Estimated by a model fitted to DFT

## c-Si, In at a site normally held by Si adjacent to the Co_Si substitutional defect
ML-estimated HSE06 results
defect-pair binding energy for Co_Si(0) + In_Si(-1) → Co_Si–In_Si(-1): 0.39 eV

## β-Si3N4, complex of a carbon atom occupying a silicon site and a carbon atom occupying a silicon site
ML-estimated HSE06 results
binding energy of the -1 complex: 1.15 eV